Estimates from a network trained on simulations for possibly hypothetical materials.

Cmcm CaAg(010) on R-3m Bi2GeTe4(0001) was studied in ML-r2SCAN+rVV10 with HSE06 band edges (remark: this method failed a lab check), where its electron barrier equals -0.54 eV. Within ML-r2SCAN+rVV10 with HSE06 band edges, RuO2(100) deposited on NaI(100) (remark: this method failed a lab check) is found to have an electron barrier of 3.08 eV. MoP(0001) deposited on InN(0001)A was studied in ML-r2SCAN+rVV10 with HSE06 band edges (remark: this method failed a lab check), where its electron barrier equals -0.61 eV. Within ML-r2SCAN+rVV10 with HSE06 band edges, Co2FeAl(110) deposited on BP(110) (remark: this method failed a lab check) is found to have an electron barrier of 1.18 eV. Within ML-r2SCAN+rVV10 with HSE06 band edges, Cu(111) deposited on Ba3GeO(010) (remark: this method failed a lab check) is found to have an electron barrier of 0.74 eV. Within ML-r2SCAN+rVV10 with HSE06 band edges, Fm-3m Al(100) on F-43m CdTe(110) (remark: this method failed a lab check) is found to have an electron barrier of 0.19 eV. Within ML-r2SCAN+rVV10 with HSE06 band edges, SiTe2(01-11) deposited on tetragonal GeO2(100), lattice match 2 (remark: this method failed a lab check) is found to have an electron barrier of -0.14 eV. β-W(111) deposited on As2Se3(010) was studied in ML-r2SCAN+rVV10 with HSE06 band edges (remark: this method failed a lab check), where its electron barrier equals 1.22 eV. Al(111) deposited on monoclinic ZrO2(11-1) was studied in ML-r2SCAN+rVV10 with HSE06 band edges (remark: this method failed a lab check), where its electron barrier equals 0.96 eV. Within ML-r2SCAN+rVV10 with HSE06 band edges, HoAs(100) deposited on Cu2HgGeS4(001) (remark: this method failed a lab check; 4f levels left out) is found to have an electron barrier of 0.19 eV. Within ML-r2SCAN+rVV10 with HSE06 band edges, CuAl(001) deposited on Rb2ZnCl4(001) (remark: this method failed a lab check) is found to have an electron barrier of 1.53 eV. Fd-3m ZrMo2(111) on C2221 Y3TaO7(110) was studied in ML-r2SCAN+rVV10 with HSE06 band edges (remark: this method failed a lab check), where its electron barrier equals 0.75 eV.